These calculated values have been blurred a little, so none is exact

4H-silicon carbide [P63mc, no. 186], Cl(C)-Mg(Si) pair by approximate HSE06 hybrid DFT (remark: at or just beyond a band edge in HSE06) -> transition level above valence band (+2/+1) 0.18 eV